Ti with H in solid solution (550 K) | ML-r2SCAN | free energy of segregation to grain boundaries 0.0 eV
ZnS(110) [F4̄3m] covered by XeF₄(102̄) [P2₁/c] | ML-r2SCAN+rVV10 with HSE06 band edges | valence offset (film less substrate) -1.8 eV
LaZn on BAs(001) | ML-r2SCAN | interface energy -1.2 J/m²
amorphous Fe₆₇B₁₁N₁₀Si₁₂ | ML-r2SCAN (remark: a learned potential made the glass; the modulus is about 15% above a fully relaxed glass's) | Young's modulus 168 GPa
MoSi₂(110)–Ir(111) interface | ML-r2SCAN+rVV10 (remark: this method failed a lab check) | work of separation 5.1 J/m²
V5Y4Rh in P4/mmm | ML-r2SCAN | formation energy 0.0 eV/atom
Na₇Al₂Sb₅ in P2₁/m | ML-r2SCAN+rVV10 | electron effective mass 0.5 m_e
Lu₂GeTe(011̄5) surface in R3̄m | ML-r2SCAN+rVV10 | surface energy 1.0 J/m2
amorphous SiO2/HfO2 with an oxide layer of 50% Lu and 50% In | ML-r2SCAN (remark: a learned potential made the glass; this method failed a lab check; the HfO2 is largely crystalline) | threshold shift -0.17 V
amorphous As₆Te₅₅Ge₃₉ | ML-r2SCAN+rVV10 (remark: a learned potential made the glass) | Young's modulus 25 GPa
Tl2Sc2PaSe6 in C2/m | ML-r2SCAN | mean lattice thermal conductivity with one isotope of each element at 300 K by the Boltzmann equation in r2SCAN 1.1 W/(m K)
Al8SiGe3TeSe3 in Pna21 | ML-r2SCAN+rVV10 | hole mass 0.7 m_e